Approximate values from a learned model for materials that may not exist (not simulated directly).

ML-DFT-r2SCAN gives ZrTiNb₄ in P2/m a lowest plasma frequency ωp of 4.21 eV.

ML-DFT-r2SCAN predicts that Ca₉Sn₂Hg₁₂P₄ in R-3m has a lowest plasma frequency ωp of 1.13 eV.

ML-DFT-r2SCAN predicts that InSn₃Mo₁₆ in I4/mmm has a lowest plasma frequency ωp of 2.45 eV.

ML-DFT-r2SCAN gives Hf₄CoCu in P4/mmm a lowest plasma frequency ωp of 2.22 eV.

ML-DFT-r2SCAN gives Cu₃TiS₄ in I-42m a lowest plasma frequency ωp of 1.95 eV.

ML-DFT-r2SCAN gives YHg₂Pd₂Ru₂ in P2₁/m a lowest plasma frequency ωp of 2.60 eV.

ML-DFT-r2SCAN predicts that TiCo₆Si₄ in P-6m2 has a lowest plasma frequency ωp of 1.64 eV.

ML-DFT-r2SCAN gives Ca3Ge15Pd3Pt12F in P3m1 a lowest plasma frequency ωp of 1.80 eV.

ML-DFT-r2SCAN predicts that Sr₂V₄Ge₂PbC₂ in Amm2 has a lowest plasma frequency ωp of 1.02 eV.

ML-DFT-r2SCAN predicts that Ga₄HfY₃P₈ in R-3m has a lowest plasma frequency ωp of 2.01 eV.

ML-r²SCAN+rVV10 predicts that SnNb₂S₆ in Cm has a lowest plasma frequency ωp of 0.39 eV.

ML-DFT-r2SCAN predicts that Mg₃Hf₁₄S₂₄ in P1 has a lowest plasma frequency ωp of 0.94 eV.

ML-DFT-r2SCAN gives FePt₉Te₂ in P4/mmm a lowest plasma frequency ωp of 2.06 eV.

ML-DFT-r2SCAN predicts that BaIrAs2 in Fmm2 has a lowest plasma frequency ωp of 1.37 eV.

ML-DFT-r2SCAN gives Sc₆Cu₂Zn in Immm a lowest plasma frequency ωp of 1.32 eV.

ML-DFT-r2SCAN predicts that Sn₅Ga₂Bi in I4/mcm has a lowest plasma frequency ωp of 5.48 eV.

ML-DFT-r2SCAN predicts that LaSc₃Ga₄Si₂Ag₂ in P2/m has a lowest plasma frequency ωp of 2.44 eV.

ML-DFT-r2SCAN gives TiSi₅Y₄ in P6₃/mmc a lowest plasma frequency ωp of 2.29 eV.

ML-DFT-r2SCAN gives Hf₄FeAl in C2/m a lowest plasma frequency ωp of 1.88 eV.

ML-DFT-r2SCAN gives Na₄Y₃Zn₂Ga₁₄Fe in Cm a lowest plasma frequency ωp of 1.70 eV.

ML-r²SCAN+rVV10 gives Ta3VWSe10 in R3m a lowest plasma frequency ωp of 0.34 eV.

ML-DFT-r2SCAN gives Zr₆Pd₂Hg in I4/mmm a lowest plasma frequency ωp of 2.99 eV.

ML-DFT-r2SCAN gives Sc2CoPt2Zn in Ibam a lowest plasma frequency ωp of 2.26 eV.

ML-DFT-r2SCAN gives HfRhZn₂ in Pmmn a lowest plasma frequency ωp of 3.60 eV.

ML-DFT-r2SCAN gives Cu₂ZnTe₄ in R3m a lowest plasma frequency ωp of 2.61 eV.

ML-DFT-r2SCAN predicts that YPd in Pnma has a lowest plasma frequency ωp of 3.03 eV.

ML-DFT-r2SCAN gives Cu₃CS₂ in P-3m1 a lowest plasma frequency ωp of 1.29 eV.

ML-DFT-r2SCAN gives La2PdGa3Al4 in P-4m2 a lowest plasma frequency ωp of 2.12 eV.

ML-DFT-r2SCAN predicts that Zr2V2C3 in C2/m has a lowest plasma frequency ωp of 2.75 eV.

ML-DFT-r2SCAN predicts that NiIr₃Os₂ in P6/mmm has a lowest plasma frequency ωp of 4.95 eV.

ML-DFT-r2SCAN gives Na₁₅Sr₁₂Pd₄Pt₂ in P2/m a lowest plasma frequency ωp of 2.58 eV.

ML-DFT-r2SCAN predicts that BaSc₂IrPt in Pmc2₁ has a lowest plasma frequency ωp of 2.16 eV.